Estimates from a network trained on simulations for possibly hypothetical materials (not calculations):

Compound	Space group	Case	Theory	Remark	Result
amorphous Sb-Se-W (28 at.% Se and 10 at.% W, balance Sb)	-	-	ML-r²SCAN+rVV10	a learned potential made the glass	E_form 0.0 eV/atom
Ni8Cu6Sb5	P3, #143	(Cu_Ni + Ni_Cu) defect complex, charge: 0	ML-DFT (r2SCAN)	-	close anti-site pair energy 0.0 eV
Cd2ZnSe3	Imm2, #44	Co at the Cd position	ML-DD-RSH-CAM	further charges may be stable	(+/0) defect level above the top of the valence band 0.2 eV
La2Bi2Pt2Au	P3m1, #156	Pt hopping between interstitial positions, path: the easiest	ML-r²SCAN on a learned potential's paths	-	activation barrier for hopping 0.7 eV
Ga8SbP7	F-43m, #216	Sb hopping between interstitial positions, ion charge: 3, path: the easiest	ML-r²SCAN+rVV10 on a learned potential's paths	-	activation barrier for hopping 0.6 eV
indium tungstate	Pbcn, #60	-	ML-hybrid DFT (HSE06)	-	formation energy from the elements -2.0 eV/atom
amorphous La74Si21Al5 oxynitride with 8% N	-	-	ML-DFT (r2SCAN)	a learned potential made the glass	predicted band gap (tail states included) 3.5 eV
In32TeSe32S15	Imm2, #44	-	ML-HSEsol	-	predicted band-gap energy 1.8 eV
non-crystalline Ti–Hf–Al–O (23.6 at.% Ti, 7.4 at.% Hf, 2.7 at.% Al and 66.2 at.% O)	-	-	ML-r²SCAN+rVV10	a learned potential made the glass	gravimetric density 5.2 g cm⁻³
S7O6F30	P-1, #2	-	ML-r²SCAN+rVV10	-	G 6 GPa
Ba2LaCrTe5	Cmc2_1, #36	-	ML-r²SCAN+rVV10	-	G 16 GPa
Fe3Ga5O12	Ia-3d	-	ML-DFT (r2SCAN)	-	formation energy from the elements -1.9 eV/atom
Zn3Y5N7	R3m, #160	-	ML-DFT (r2SCAN)	-	K0 152 GPa
C4Li7N3O	Imm2, #44	-	ML-hybrid DFT (HSE06)	-	predicted band-gap energy 3.5 eV
pyrochlore Yb2V2O7	-	-	ML-r²SCAN+U	without LO-TO splitting	top zone-centre optical mode 755 cm⁻¹
K3SbO	C2/m	-	ML-r²SCAN+rVV10	-	K0 17 GPa
monolayer Sb2Te3 in contact with Ti2CCl2	-	-	ML-r²SCAN+rVV10	-	unrelaxed interfacial cleavage energy 0.2 J/m2
Hf2MnSc9	P4/mmm, #123	-	ML-DFT (r2SCAN)	-	predicted band-gap energy 0.0 eV
Fm-3m Co2FeAl(110) on Cmc21 Y3GaO6(110)	-	-	ML-r²SCAN+rVV10	this method failed a lab check	W_sep 1.3 J/m2
(10-14) lanthanum indate surface	R-3c, #167	-	ML-DFT (r2SCAN)	-	VBM depth below vacuum 6.0 eV
Li3Nb2Ga4O15	Cmc21	-	ML-hybrid DFT (HSE06)	-	ε∞ 3.6
HfMo2–β-Ga2O3(100) interface	-	-	ML-r²SCAN with HSE06 band edges	this method failed a lab check	electron barrier height 0.2 eV
cubic SrF2(110)/cubic VN(100)	-	-	ML-r²SCAN+rVV10	this method failed a lab check	W_sep 0.7 J/m2
(10-10) NaMnTe2 surface	P6/mmm, #191	-	ML-r²SCAN+rVV10	-	electron work function 4.8 eV
Mg21Sn3Sb14As8	Ia-3, #206	Mg antisite on the Sb site	ML-DD-RSH-CAM	further charges may be stable	(+/0) defect level above the top of the valence band 0.7 eV
(100) Li2BaAl2O2N2 surface	P4_2/m, #84	-	ML-DFT (r2SCAN)	-	VBM depth below vacuum 2.2 eV
interface between Fe(110) and Nb2C(01−11) (anti-CdI2 type)	-	-	ML-r²SCAN+rVV10	this method failed a lab check	W_sep 4.1 J/m2
amorphous silicon lanthanum aluminum oxide (Si0.42La0.4Al0.18O1.71)	-	-	ML-hybrid DFT (HSE06)	a learned potential made the glass	predicted band gap (tail states included) 5.7 eV
Sr3Sc2WO9	P-3m1, #164	-	ML-DFT (r2SCAN)	-	G 89 GPa
amorphous Co-P-Zr-Si (15 at.% P, 13 at.% Zr and 7 at.% Si, balance Co)	-	-	ML-DFT (r2SCAN)	a learned potential made the glass	gravimetric density 7.7 g cm⁻³
cubic MgS(100)/rhombohedral Bi2Se3(0001)	-	-	ML-r²SCAN+rVV10	this method failed a lab check	W_sep 0.3 J/m2
CaCo2(PO4)2·H2O	C2, #5	-	ML-hybrid DFT (HSE06)	-	ε∞ 2.9